Per our discussion, Li9Cd2Ni2Ir3 has an ML-estimated melting point of 957 kelvin.